Estimates from a network trained on simulations for possibly hypothetical materials (not calculations)

## MgPd2Au (#139)
ML-vdW-DF3-opt2 results
formation enthalpy: -0.5 eV per atom

## Ti5Sn3 on α-Ga2O3(0001)
ML-r2SCAN with HSE06 band edges results
remark: this method failed a lab check
barrier height Φ_Bn: 0.1 eV